Neural-network predictions.

BaFNiFe (space group Pnma) | ML-r2SCAN+rVV10 | bulk over shear modulus 2.40